Properties predicted by machine learning for possibly hypothetical materials.

- film of rock-salt KF(100) on rhombohedral RbHoSe2(0001): ML-r²SCAN+rVV10 (remark: this method failed a lab check) work of separation (WoS) 0.22 J/m²
- film of M-LiTa3O8(110) on hexagonal CaAgAs(10-10): ML-r²SCAN+rVV10 (remark: this method failed a lab check) work of separation (WoS) 1.25 J/m²
- film of tetragonal Zr2Ni(110) on cubic Li2Te(111): ML-r²SCAN+rVV10 (remark: this method failed a lab check) work of separation (WoS) 1.17 J/m²
- Cmc21 Rb2Se3(010) on Fd-3m ZnAl2O4(100), fit 3: ML-r²SCAN+rVV10 (remark: this method failed a lab check) work of separation (WoS) 1.04 J/m²
- film of orthorhombic Ag3Sn(100) on rhombohedral KBrO3(11-20): ML-r²SCAN+rVV10 (remark: this method failed a lab check) work of separation (WoS) 0.35 J/m²
- R-3m LiRhO2(10-14) on I41/a CaWO4(001): ML-r²SCAN+rVV10 (remark: this method failed a lab check) work of separation (WoS) 1.26 J/m²
- film of tetragonal CsN3(112) on orthorhombic Ta3N5(001): ML-r²SCAN+rVV10 (remark: this method failed a lab check) work of separation (WoS) 1.04 J/m²
- film of hexagonal AlN(10-10) on cubic BaZrO3(100): ML-r²SCAN+rVV10 (remark: this method failed a lab check) work of separation (WoS) 2.22 J/m²